Rough figures, taken from calculations and perturbed at random

approximate HSE06 predicts that a F_O substitution paired with Y on the Sn site in litharge-type SnO (remark: F_O–Y_Sn(+2) has rearranged away from the named sites) has a binding energy (positive if they attract) (F_O(+1) + Y_Sn(+1) → F_O–Y_Sn(+2)) of 0.13 eV.
approximate HSE06 predicts that a Sb atom occupying a Si site beside a Ge_Si substitution in silicon has a stabilization energy of the pair in Ge_Si(0) + Sb_Si(+1) → Ge_Si–Sb_Si(+1) of -0.07 eV.
approximate HSE06 gives a nearest-neighbor pair of phosphorus substituting for silicon and aluminum replacing a silicon atom in hafnon, HfSiO4 (remark: Al_Si–P_Si(-4) has rearranged away from the named sites; some electrons of Al_Si–P_Si(-4) may be the host's own; some electrons of P_Si(-3) may be the host's own) a binding energy (positive if they attract) (Al_Si(-1) + P_Si(-3) → Al_Si–P_Si(-4)) of -0.53 eV.
approximate HSE06 predicts that the N monovacancy directly beside substitutional Al on the Ga site in wurtzite GaN has an equilibrium binding energy at mid-gap of 0.1 eV.
approximate HSE06 gives one F atom in place of a host O atom paired with interstitial F at nearest-neighbour distance in m-ZrO2 (remark: F_O–F_i can rearrange into a lower defect; the host may rearrange around F_i(0); F_i can rearrange into a lower defect) a fixed-charge binding energy (q = +1) of 0.6 eV.
approximate HSE06 predicts that the Hf vacancy as a nearest neighbour of a single O vacancy in polar orthorhombic HfO2 (remark: the host may rearrange around v_Hf–v_O(+1); the host may rearrange around v_Hf(-1); v_Hf can rearrange into a lower defect) has a fixed-charge binding energy (q = +1) of 2.29 eV.
approximate HSE06 gives Ge at a site normally held by Si paired with substitutional Ga on the Si site at nearest-neighbour distance in 4H-SiC (P63mc) a binding energy when E_F lies at the conduction band's bottom of -0.22 eV.
approximate HSE06 predicts that the first-neighbour pair formed by an extra O atom between lattice sites and Sn substituting for Ge in SiGe, ordered as zinc blende (the real alloy is random) (remark: Sn_Ge–O_i(0) can rearrange into a lower defect; Sn_Ge(0) can rearrange into a lower defect) has a complex binding energy with E_F at the conduction band's bottom of -0.09 eV.